Output of a DFT surrogate for materials that may not exist (not calculations).

Compound, Symmetry, Case, Method, Remark, Result
Hf3 Nb1, I4/mmm, -, "ML-r²SCAN, quasi-harmonic to first order", -, mean linear thermal expansion at 300 K by r2SCAN 6.8 10⁻⁶/K
In10 La8 Mn1 Sb2 Te2, C2/m, -, ML-r²SCAN+rVV10, -, bulk modulus 57 GPa
Ba1 S5 Sr1 Y2, C2/m, strontium vacancy (V_{Sr}), ML-r²SCAN with HSE06 band edges, further charges may be stable, transition level above valence band (+1/0) 0.46 eV
"ZnSe/MgSe1−xTex (x = 0.125) heterostructure, (001) orientation, at the in-plane lattice constant of InP", -, -, ML-HSE06 + spin-orbit coupling, this method failed a lab check, hole barrier from the first layer into the second 0.51 eV
"(Mo,Zr)O_x-inserted amorphous SiO2/HfO2 (inserted cations: 50% Mo, 50% Zr)", -, -, ML-r2SCAN, a learned potential made the glass; this method failed a lab check; the HfO2 is largely crystalline, threshold shift -0.177 V
Al4 Be1 Mg1 O8, Cmme, -, ML-r2SCAN, without LO-TO splitting, highest zone-center phonon frequency 916 cm⁻¹
Ge6 Li4 O22 Pb2 W3, Pmn2_1, (110) face, ML-r2SCAN, -, ionization potential 5.44 eV
amorphous tantalum gallium oxide (Ta0.8Ga0.2O2.3), -, -, ML-r²SCAN with HSE06's shift, a learned potential made the glass; this method failed a lab check, predicted Tauc gap 4.74 eV
Zr, P63/mmc, dilute Pd solute, ML-r2SCAN, -, heat of solution from its element -0.47 eV
Ag1 Ca2 Si3, Fmmm, (010) face, ML-r2SCAN, -, work function 2.18 eV
ScMgNi4, F-43m, -, ML-r2SCAN, -, plasma frequency 3.89 eV
Cd1 Hg2 S4 Zn1, Pmn2_1, -, ML-r2SCAN, -, shear modulus 18.6 GPa
Cu3PSe4 (copper selenophosphate), I-42m, lanthanum at the copper position (La_{Cu}), ML-HSE06, further charges may be stable, transition level above valence band (+1/0) 0.66 eV
"(Mo,Zr)O_x-inserted amorphous SiO2/HfO2 (inserted cations: 75% Mo, 25% Zr)", -, -, ML-r2SCAN, a learned potential made the glass; this method failed a lab check; the HfO2 is largely crystalline, threshold shift -0.212 V
Na4 O19 S4 V2, P-1, -, ML-r2SCAN, -, predicted band gap 2.24 eV
Cmcm Y3Ge4(001) on Amm2 La4O4Se3(010), -, -, ML-r²SCAN+rVV10 with HSE06 band edges, this method failed a lab check, electron barrier 0.38 eV
Ba1 In2 Se4, Fddd, "selenium-on-indium antisite (Se_{In}), under the most favorable growth conditions for the defect", ML-r²SCAN+rVV10 with HSE06 band edges, further charges may be stable, formation energy with Fermi level in mid gap 1.30 eV
Hf3 Li8 S16 Zr3, R-3m, "sulfur vacancy (V_{S}), under the most favorable growth conditions for the defect", ML-r²SCAN with HSE06 band edges, further charges may be stable, formation energy with Fermi level in mid gap 0.33 eV
C3H3F3N4, P2_1/c, -, ML-r²SCAN+rVV10, -, shear modulus 7.1 GPa
Al2 C2 Ti3 V1, P3m1, (01-11) face, ML-r2SCAN, -, work function 4.07 eV
"MgS1−xSex (x = 0.8125)/AlxGa1−xAs (x = 0.8125) heterostructure, (001) orientation, at the in-plane lattice constant of InP", -, -, ML-HSE06 + spin-orbit coupling, this method failed a lab check, hole barrier from the first layer into the second -1.72 eV
Mg3 N3 Y1, R-3, -, "ML-r²SCAN+rVV10, quasi-harmonic to first order", -, mean linear thermal expansion at 300 K by r2SCAN 9.0 10⁻⁶/K
"crystalline NbRhN2/Al2O3 interface, with 4.5 O/nm² at the interface", -, -, ML-r2SCAN, a learned potential made the glass; this method failed a lab check, effective work function 5.51 eV
CuSi2, P6222, "Si migration by the vacancy mechanism, path: the easiest", ML-HSE06 on a learned potential's paths, -, migration barrier 0.35 eV
"β-(AlxIn1−x)2O3 (x = 0.75)/β-(AlxGa1−x)2O3 (x = 0.25) heterostructure, (010) orientation, at the in-plane lattice constant of β-Ga2O3", -, -, an ML model of a dielectric-dependent hybrid + spin-orbit coupling, this method failed a lab check, hole barrier from the first layer into the second -0.32 eV
K(110) coating on Mg-terminated cubic perovskite-type KMgF3(001), -, -, ML-r²SCAN+rVV10, this method failed a lab check, work of separation 0.34 J/m²
GdBrP, P63mc, -, ML-r²SCAN+rVV10, -, bulk modulus 29.4 GPa
amorphous Si-doped GeO2 (17 cation % Si), -, -, ML-r²SCAN+rVV10, a learned potential made the glass, Young's modulus 46.3 GPa
B2 Li3 Na3 O6, I-4m2, -, ML-r2SCAN, -, electronic permittivity by r2SCAN 2.44
As2 Ba1 Ca1 Cu2, P-3m1, -, ML-r2SCAN, -, predicted band gap 0.00 eV
"PbSnxTi1−xO3 (x = 0.25)/KTaO3 heterostructure, (001) orientation, at the in-plane lattice constant of PbSnO3", -, -, an ML model of a dielectric-dependent hybrid + spin-orbit coupling, this method failed a lab check, electron barrier from the first layer into the second 0.28 eV
RuSbTe, P21/c, (10-1) surface, ML-r2SCAN, -, surface energy 1.06 J/m²